{"formula": "Sc2O2(SO3)", "sg": "P2_1/c, no. 14", "case": "(100) surface plane", "xc": "ML-r2SCAN", "VBM depth below vacuum [eV]": 6.99}
{"formula": "TeNb2O6 (102) surface", "sg": "P4/nbm, no. 125", "xc": "ML-r2SCAN+U+rVV10", "VBM depth below vacuum [eV]": 6.31}
{"formula": "Gd3NpO4Br4", "sg": "Amm2", "case": "(111) surface", "xc": "ML-r2SCAN", "VBM depth below vacuum [eV]": 3.75}
{"formula": "Gd3ScO6 (111) surface", "sg": "Ia-3, no. 206", "xc": "ML-r2SCAN", "VBM depth below vacuum [eV]": 5.46}